| crystal | symmetry | system | theory | remark | result |
|---|---|---|---|---|---|
| orthorhombic LiMgB₁₃C | Ima2 | silver interstitial, in the growth regime where the defect forms most readily | ML-r2SCAN with HSE06 band edges | further charges may be stable | defect formation enthalpy with the Fermi energy at midgap 4.74 eV |
| amorphous Y-doped La₂O₃ (12 cation % Y) | - | - | ML-r2SCAN+rVV10 | a learned potential made the glass | formation energy per atom -3.67 eV atom⁻¹ |
| triclinic lithium magnesium germanate | P1̄ | - | ML-r2SCAN | without LO-TO splitting | highest optical phonon frequency at Γ 782 cm⁻¹ |
| amorphous As11Ti7Te82 | - | - | an ML model of a learned potential | - | mass density 5.60 g/cm³ |
| KHoS₂(101̄4) (R3̄m) covered by ThN(100) (Fm3̄m), coincidence cell 2 | - | - | ML-r2SCAN+rVV10 with HSE06 band edges | this method failed a lab check; 4f levels left out | φ_Bn 0.22 eV |
| V₃S(110) (I4̄2m)/K₂Pt(111) (Fm3̄m) | - | - | ML-r2SCAN+rVV10 | this method failed a lab check | W_sep 1.14 J m⁻² |
| monoclinic AgBiTe₂O₈ | C2/m | - | ML-r2SCANh | - | total (electronic + ionic) dielectric constant 18.6 |
| Y4P3F3 | I213 | neutral P vacancy, P-rich | ML-r2SCAN | - | E_form 3.16 eV |
| orthorhombic zinc orthostannate | Cmmm | substitutional thulium on the tin site | ML-r2SCAN with HSE06 band edges | further charges may be stable; 4f levels left out | (+/0) thermodynamic transition level above the valence band edge 0.32 eV |
| Zn₃Mo₂O₉(001) (P2₁/m)/HfSiO₄(100) (I4₁/amd) | - | - | ML-r2SCAN+rVV10 with HSE06 band edges | - | valence-band edge of Zn₃Mo₂O₉ above that of HfSiO₄ 1.05 eV |
| Li8AsCl5 | P-6m2 | Cl migration by the interstitial mechanism, charge: -1, path: the easiest | ML-HSE06 on a learned potential's paths | - | diffusion barrier 0.38 eV |
| tetragonal MnTlAs | P4/nmm | - | ML-r2SCAN | - | estimated electronic band gap 0.00 eV |